Surrogate-model predictions for materials that may not exist.

With ML-r²SCAN, we obtain for MoPt6Ir [#123] a relative change in magnetic moment per unit volumetric strain, (dM/M)/(dV/V) of 4.64.